formula; functional; remark; Φ_Bn [eV]
Na/BAs(001) Schottky contact; ML-r2SCAN with HSE06 band edges; this method failed a lab check; 1.48